Estimates for ideal, clean interfaces

compound	functional	W_sep [J m-2]
PdSb₂(111) on a LaRh₂(111) substrate	surrogate r2SCAN+rVV10	3.01
NbIr(100) on a Gd₂BiO₂(101) substrate	surrogate r2SCAN+rVV10	2.67